Properties predicted by machine learning.

With ML-RPBE, we obtain for a FeMg5O6(201) slab (C2/m) an energy of carbon adsorption with the revised Perdew–Burke–Ernzerhof (RPBE) functional of 4.21 eV.
With ML-HSE06, we obtain for a Se interstitial in Zn2CdSe3 (Cmc2_1) (remark: further charges may be stable) a (+1/0) level relative to the valence band maximum of 0.36 eV.